Surrogate-model predictions

Q: What does surrogate HSE06 give for a phosphorus atom occupying an oxygen lattice site neighboring interstitial oxygen (P_O–O_i) in ferroelectric orthorhombic hafnium oxide (remark: shallow levels aren't counted)?
A: The (+5/+3) defect level above the top of the valence band is 1.72 eV.